Estimated by a model fitted to DFT

Ta2C(01-11)/AlB2(10-12) stack
functional: ML-r2SCAN+rVV10
W_sep: 3.3 J/m²

P63/mmc MgMoN2(10-10) on Cmcm NaAlF4(010)
functional: ML-r2SCAN+rVV10
W_sep: 0.3 J/m²

Ni(111) on TiSi(210) (FeB structure)
functional: ML-r2SCAN+rVV10
remark: this method has passed no lab check, and failed one on pairs that react
W_sep: 4 J/m²

Fm-3m Ag(110) on P4/mmm TiAl(001)
functional: ML-r2SCAN+rVV10
W_sep: 3.2 J/m²

Zr(0001)/Tc(10-10) stack
functional: ML-r2SCAN+rVV10
W_sep: 4.9 J/m²

Pnma YScO3(100) on Pnma LaGaO3(100)
functional: ML-r2SCAN+rVV10
W_sep: 3.1 J/m²

Fm-3m TiC(100) on Pnma TiSi(001)
functional: ML-r2SCAN+rVV10
W_sep: 2.3 J/m²

AgMg(110) on TaN-ended Ta2N(−12−11) (ε-Fe2N structure)
functional: ML-r2SCAN+rVV10
remark: this method has passed no lab check, and failed one on pairs that react
W_sep: 2.3 J/m²

AlP(100)/SrSb2O6(10-12) stack
functional: ML-r2SCAN+rVV10
W_sep: 2.6 J/m²

Ca(111)/MoSi-terminated A15-structured Mo3Si(001) interface
functional: ML-r2SCAN+rVV10
remark: this method has passed no lab check, and failed one on pairs that react
W_sep: 2.4 J/m²

Pa(110)/TiSi2(001) [Cmcm] stack
functional: ML-r2SCAN+rVV10
W_sep: 3.5 J/m²

NbO(100)/CdAs2O6(10-12) stack
functional: ML-r2SCAN+rVV10
remark: this method failed a lab check: work of separation
W_sep: 3.4 J/m²

TiH2(101)/ThNi2(0001) stack
functional: ML-r2SCAN+rVV10
W_sep: 2.9 J/m²

MgTe2O5(001)/ferroelectric orthorhombic HfO2(110) stack
functional: ML-r2SCAN+rVV10
W_sep: 1 J/m²

P42/mnm MoO2(100) on P-62m Pd2Ge(10-10)
functional: ML-r2SCAN+rVV10
W_sep: 1.1 J/m²

Nb4N5(100)/Ba2ZnN2(001) stack
functional: ML-r2SCAN+rVV10
remark: this method failed a lab check: work of separation
W_sep: 2.1 J/m²

V3B2(110)/AlF3(11-20) stack
functional: ML-r2SCAN+rVV10
remark: this method failed a lab check: work of separation
W_sep: 1.2 J/m²

Cmcm Pd3Te2(110) on I222 Ag2BaSnS4(010)
functional: ML-r2SCAN+rVV10
remark: this method failed a lab check: work of separation
W_sep: 0.9 J/m²

Nb(110) on NbSi2(0001) (C40 structure)
functional: ML-r2SCAN+rVV10
remark: this method has passed no lab check, and failed one on pairs that react
W_sep: 4.6 J/m²

Nb3B4(001)/KBrO3(11-20) stack
functional: ML-r2SCAN+rVV10
remark: this method failed a lab check: work of separation
W_sep: 5.6 J/m²

CuGaSe2(110)/Sr2PdO3(001) stack
functional: ML-r2SCAN+rVV10
W_sep: 0.6 J/m²

ScAs(100)/Zr2Si(101) stack
functional: ML-r2SCAN+rVV10
W_sep: 1.7 J/m²

V3S(100)/PdSi(111) stack
functional: ML-r2SCAN+rVV10
W_sep: 3 J/m²

Mg(0001) on TaN-ended Ta2N(10−11) (ε-Fe2N structure)
functional: ML-r2SCAN+rVV10
remark: this method has passed no lab check, and failed one on pairs that react
W_sep: 2 J/m²